## film of orthorhombic PtSi (101) on tetragonal HfO2 (101)
ML-r²SCAN+rVV10 results
remark: this method failed a lab check
work of separation: 1.17 J m⁻²

## amorphous 38.7Al2O3–29.2MgO–24.8SiO2–7.3B2O3 (mol%)
ML-DFT-r2SCAN results
remark: a learned potential made the glass
zero-frequency dielectric constant: 7.32

## film of rhombohedral LiPb (10-11) on rhombohedral NaLuS2 (10-14)
ML-r²SCAN+rVV10 results
remark: this method failed a lab check
work of separation: 0.61 J m⁻²

## ordered Hg0.25Mg0.75S in P-43m, point defect S_Mg
ML-DFT-HSE06 results
remark: further charges may be stable
transition level ε(+/0) measured from the VBM: 1.16 eV

## ordered Ba0.5Sr0.5As in Cmce
ML-r²SCAN+rVV10 results
bulk modulus B: 40.5 GPa

## film of cubic ScF3 (110) on rhombohedral Sb2Te2Se (0001)
ML-r²SCAN+rVV10 results
remark: this method failed a lab check
work of separation: 0.12 J m⁻²

## a-Ge32Ga6As9Se25Te28
ML-r²SCAN+D3 results
remark: a learned potential made the glass
formation energy E_f: -0.07 eV/atom

## MgCu2/Ga2AsP (110) metal-semiconductor junction
ML-DFT-r2SCAN results
specific interfacial energy: 0.61 J m⁻²